Calculated results with some random noise added

Compound	Symmetry	Case	Method	Result
monoclinic HfO2	P21/c	Y on Hf's site next to Zr on Hf's site	approximate HSE	binding energy E<sub>b</sub> for neutral defects (energy cost of separating the pair) -0.46 eV
monoclinic ZrO2	P21/c	Ti on Zr's site next to interstitial O	approximate HSE	transition level ε(2+/+) measured from the VBM 0.92 eV